Rough figures, taken from calculations and perturbed at random.

The approximate HSE06+SOC prediction for the band offset VBM(GaAs₀.₆₈₇₅Sb₀.₃₁₂₅) − VBM(Al₀.₀₆₂₅Ga₀.₉₃₇₅As₀.₁₈₇₅Sb₀.₈₁₂₅) of GaAsSb (Sb content 31.25%)/Al₀.₀₆₂₅Ga₀.₉₃₇₅As₀.₁₈₇₅Sb₀.₈₁₂₅, coherently strained to (001)-oriented InP is -0.35 eV.
Based on approximate HSE06+SOC, the band offset VBM(Hg₀.₆₈₇₅Cd₀.₃₁₂₅Se) − VBM(Zn₀.₈₁₂₅Cd₀.₁₈₇₅Te) for Hg0.6875Cd0.3125Se/Zn0.8125Cd0.1875Te on Hg0.6875Cd0.3125Se(001) is estimated at about -0.3 eV.
When InAsP (P content 87.5%)/InGaAs (In content 62.5%), coherently strained to (001)-oriented InP is treated with approximate HSE06+SOC, the band offset VBM(InAs₀.₁₂₅P₀.₈₇₅) − VBM(In₀.₆₂₅Ga₀.₃₇₅As) is about -0.46 eV.
We report the approximate HSE06+SOC band offset VBM(Al₀.₁₂₅Ga₀.₈₇₅Sb) − VBM(In₀.₈₁₂₅Al₀.₁₈₇₅As₀.₇₅Sb₀.₂₅) for AlGaSb (Al content 12.5%)/In₀.₈₁₂₅Al₀.₁₈₇₅As₀.₇₅Sb₀.₂₅, coherently strained to (001)-oriented GaSb as about 0.36 eV.
The band offset VBM(Hg₀.₀₆₂₅Zn₀.₇₅Cd₀.₁₈₇₅S₀.₇₅Te₀.₂₅) − VBM(Ge) for Hg₀.₀₆₂₅Zn₀.₇₅Cd₀.₁₈₇₅S₀.₇₅Te₀.₂₅/Ge, coherently strained to (110)-oriented GaAs, according to approximate HSE06+SOC, is about -1.17 eV.
Turning to InP/In₀.₆₂₅Al₀.₃₇₅As₀.₈₁₂₅Sb₀.₁₈₇₅, coherently strained to (001)-oriented InP, the approximate HSE06+SOC band offset VBM(InP) − VBM(In₀.₆₂₅Al₀.₃₇₅As₀.₈₁₂₅Sb₀.₁₈₇₅) amounts to -0.80 eV.
The entry for InAlN (In content 6.25%)/AlGaN (Al content 18.75%), coherently strained to (0001)-oriented AlN (remark: this method failed a lab check: barrier for holes) records the approximate HSE06+SOC band offset VBM(In₀.₀₆₂₅Al₀.₉₃₇₅N) − VBM(Al₀.₁₈₇₅Ga₀.₈₁₂₅N) as about -0.60 eV.
With exchange and correlation described by approximate HSE06+SOC, the band offset VBM(GaP₀.₁₂₅Sb₀.₈₇₅) − VBM(CdS₀.₆₂₅Se₀.₃₇₅) for GaPSb (Sb content 87.5%)/CdSSe (Se content 37.5%), coherently strained to (110)-oriented InP is about 1.91 eV.
The short answer is that the approximate HSE06+SOC band offset VBM(ZnSe) − VBM(Cd₀.₈₁₂₅Mg₀.₁₈₇₅S) for ZnSe/CdMgS (Cd content 81.25%), coherently strained to (001)-oriented GaAs is about 0.77 eV.
Approximate HSE06+SOC | AlAsSb (Sb content 25%)/AlAsSb (Sb content 62.5%), coherently strained to (001)-oriented InP | band offset VBM(AlAs₀.₇₅Sb₀.₂₅) − VBM(AlAs₀.₃₇₅Sb₀.₆₂₅) | about -0.42 eV
Approximate HSE06+SOC predicts the band offset VBM(Hg₀.₁₈₇₅Mg₀.₈₁₂₅S₀.₉₃₇₅Se₀.₀₆₂₅) − VBM(MgS) for Hg₀.₁₈₇₅Mg₀.₈₁₂₅S₀.₉₃₇₅Se₀.₀₆₂₅/MgS, coherently strained to (001)-oriented GaAs to be 0.6 eV.
The approximate HSE06+SOC result for the band offset VBM(GaAs) − VBM(GaAs₀.₄₃₇₅P₀.₅₆₂₅) of GaAs/GaAsP (P content 56.25%), coherently strained to (001)-oriented GaAs is about 0.0 eV.
For In0.8125Ga0.1875P0.625Sb0.375/In0.0625Al0.0625Ga0.875Sb on InAs(001), the band offset VBM(In₀.₈₁₂₅Ga₀.₁₈₇₅P₀.₆₂₅Sb₀.₃₇₅) − VBM(In₀.₀₆₂₅Al₀.₀₆₂₅Ga₀.₈₇₅Sb) at the approximate HSE06+SOC level of theory is -0.48 eV.
Question: For CdS/GaAsSb (Sb content 37.5%), coherently strained to (110)-oriented GaAs₀.₆₂₅Sb₀.₃₇₅, what is the band offset VBM(CdS) − VBM(GaAs₀.₆₂₅Sb₀.₃₇₅) in approximate HSE06+SOC? Answer: -1.69 eV.
